Machine-learning estimates, not calculations

With ML-predicted r2SCAN+rVV10, we obtain for a film of Pb(110) [Fm-3m] on PtSn(10-10) [P63/mmc] a work of interfacial separation of 1.48 J/m^2.
Calculations on a film of NbTe4(110) [P4/mcc] on MgB2(10-10) [P6/mmm] with ML-predicted r2SCAN+rVV10 yield a work of interfacial separation of 1.18 J/m^2.
Calculations on a film of PtF4(100) [Fdd2] on Ga2O3(100) [C2/m] with ML-predicted r2SCAN+rVV10 yield a work of interfacial separation of 1 J/m^2.
With ML-predicted r2SCAN+rVV10, we obtain for a film of NbSb2(20-1) [C2/m] on Te(10-10) [P3121] (remark: this method failed a lab check: work of separation) a work of interfacial separation of 0.66 J/m^2.